Ba$_{6}$TiO$_{8}$ (barium titanium oxide) in Fm$\bar{3}$m, cubic | ML-r²SCAN | ε$_{ion}$ 30.4